# Surrogate-model predictions for real and hypothetical materials (not simulated directly)

We ran ML-HSE06 on CaZrTa2O8 (C2/c) and found that its static dielectric constant ε0 is 18.4.

When CdMg4O5 (C2/m, #12) is calculated with ML-r²SCAN, the static dielectric constant ε0 is 12.8.

We ran ML-r2SCAN and r2SCAN+rVV10 on GeSe3Si (C2/m, #12) and found that its static dielectric constant ε0 is 10.3.

We ran ML-r²SCAN on NbO64V15Zn24 (Cm, #8) and found that its static dielectric constant ε0 is 13.9.

When GaNOSr (Pca2_1, #29) is calculated with ML-r²SCAN, the static dielectric constant ε0 is 13.1.

When Li3S6Sn2U (C2/m, #12) is calculated with ML-r2SCAN and r2SCAN+rVV10, the static dielectric constant ε0 is 45.1.

When Ba2F6MnO (Cc, #9) is calculated with ML-r2SCAN+U and HSE06, the static dielectric constant ε0 is 10.7.

We ran ML-r2SCAN and PBEsol+U on CdCu2GeS3Se (Cm, #8) and found that its static dielectric constant ε0 is 12.6.

We ran ML-r²SCAN on Ba2H4Pd (Pnma, #62) and found that its static dielectric constant ε0 is 16.6.

When Cs2NaAlAs2 (Ibam) is calculated with ML-r2SCANh, the static dielectric constant ε0 is 10.5.

We ran ML-r²SCAN on Nb4Bi2O13 (C2/m) and found that its static dielectric constant ε0 is 75.

We ran ML-r2SCAN+U and PBEsol+U on Ni3O5Ti (P-3, #147) and found that its static dielectric constant ε0 is 17.9.

We ran ML-r²SCAN on Cd3S2Sn2Te6Zn (P1, #1) and found that its static dielectric constant ε0 is 11.9.

When HfMg2O4 (Imma, #74) is calculated with ML-r²SCAN, the static dielectric constant ε0 is 13.0.

We ran ML-PBEsol+U on CdO3Pd (Pnma, #62) and found that its static dielectric constant ε0 is 24.7.

We ran ML-r²SCAN on Lu4Cu2Se2O13 (Cmcm) and found that its static dielectric constant ε0 is 13.3.

When AlGaO6Y2 (P2_1/c, #14) is calculated with ML-r²SCAN, the static dielectric constant ε0 is 17.3.

We ran ML-r2SCANh on ZnHfTa2O8 (C2/c) and found that its static dielectric constant ε0 is 22.4.

We ran ML-r2SCAN+U, with HSE06's ε∞ on AlCl12Li5Mn2 (P2_1/c, #14) and found that its static dielectric constant ε0 is 9.0.

We ran ML-r2SCAN+U and HSE06 on Mn4O9Ta2 (Cm, #8) and found that its static dielectric constant ε0 is 20.7.

When ZrNbV4NO10 (C2/m) is calculated with ML-r2SCAN+U, the static dielectric constant ε0 is 21.8.

We ran ML-r2SCAN+U and HSE06 on O5SrV2 (Cccm, #66) and found that its static dielectric constant ε0 is 8.1.

When YWN3 (Ama2) is calculated with ML-r²SCAN, the static dielectric constant ε0 is 18.7.

We ran ML-r²SCAN on Eu2(CN2)Br2 (C2/m) and found that its static dielectric constant ε0 is 8.2.